Machine-learning estimates for known or invented materials (not first-principles results)

ML-r²SCAN+rVV10 predicts that bilayer VSe2Cl2 (remark: this method failed a lab check) has a work of separation of 0.232 J m-2. ML-r²SCAN with HSE06 band edges predicts that Cu_i in La3BeAlS7 in No. 173 (growth conditions most conducive to defect formation) (remark: further charges may be stable) has an E_form (EF at midgap) of 0.82 eV. ML-r2SCAN predicts that potassium niobium oxide in No. 9 (remark: without LO-TO splitting) has an ω_max(Γ) of 878 cm-1. ML-r²SCAN+rVV10 with HSE06 band edges gives a film of Ti(0001) on BaWO4(101) an electron Schottky barrier of 1.10 eV. ML-r²SCAN+rVV10 with HSE06 band edges gives Im-3m Nb(110) on Pbcm TlF(001) (remark: this method failed a lab check) an electron Schottky barrier of 0.69 eV. ML-r2SCAN gives HfGdBi (001) in No. 139 an electron work function of 2.65 eV. ML-r2SCAN predicts that glassy germanium yttrium titanium oxynitride (Y/(Ge+Y+Ti) = 0.47, Ti/(Ge+Y+Ti) = 0.05, N/(N+O) = 0.37) (remark: a learned potential made the glass) has an energy of formation per atom of -2.26 eV atom⁻¹. ML-r²SCAN+rVV10 gives monolayer α-In2Se3 (tetrahedral In down) on a NbS2 electrode an unrelaxed work of adhesion of 0.26 J m-2. ML-HSE06 gives CuAuGeSe3 in No. 14 an estimated energy gap of 1.59 eV. ML-r²SCAN+rVV10 gives neutral V_Li in ordered Rb0.5K0.5LiO in No. 12 (in the lithium-rich limit) a formation enthalpy of 3.42 eV. ML-G0W0 with spin-orbit coupling predicts that CeThSiGeO8 in P1 has an estimated energy gap of 4.12 eV. ML-r2SCAN gives LiTmTi2O6 (100) in No. 26 (from the bulk band edges) (remark: 4f levels left out) an E_vac − E_VBM of 6.85 eV. ML-r2SCAN gives Pb3Pt on amorphous Al2O3 with 2 O/nm² between them (remark: a learned potential made the glass) an unrelaxed W_sep of 1.17 J m-2. ML-r²SCAN+U and HSE06 predicts that ZnGa3O7 in No. 2 has a total (electronic + ionic) dielectric constant of 11.8. ML-r2SCAN predicts that a pair of Cu_Mg and Mg_Cu antisite defects in MgCu2 in No. 194 (charge: 0) has a site-exchange energy for two neighboring atoms of 1.06 eV. ML-r²SCAN+rVV10 predicts that a film of CuAu(101) on YAlO3(100) (remark: this method failed a lab check) has a work of separation of 1.09 J m-2.